Surrogate-model predictions for possibly hypothetical materials:

According to ML-HSE06, the scandium self-interstitial in BiScSe₃ in R3m, #160 (remark: further charges may be stable) has a charge-state transition level (1+/0) referenced to the VBM of 1.52 eV.